Estimates from a network trained on simulations.

With ML-DFT-r2SCAN, we obtain for Be$_{3}$As$_{2}$P [No. 12] a plasmonic figure of merit −ε′/ε″ at 633 nm of 0.0.
With ML-r2SCAN+rVV10, we obtain for Al–B–O–N glass (31.2 at.% Al, 11.5 at.% B, 43.5 at.% O and 13.7 at.% N) (remark: a learned potential made the glass) an average cation coordination number of 4.1.
With ML-r2SCANh, we obtain for K$_{4}$AuI$_{3}$ [No. 65] an estimated E$_{g}$^dir of 4.2 eV.
Calculations on a Bi(0001)/rock salt-type HfC(110) stack with ML-r2SCAN+rVV10 yield an equilibrium interfacial distance d$_{0}$ of 2.1 angstrom.